Estimates, from a fitted model

Table. ML-estimated high-frequency dielectric constant.
Mn₂BO₃.₉₂Se₀.₀₈ 4.0
Ag₂PtPbO₄ (silver platinum lead oxide) 7.3
InAgHgS₃ (indium silver mercury sulfide) 6.7
LiSiNbO₅ 3.7
Ba₂Ge₀.₉₆Si₀.₀₄Te₂S₂ 5.9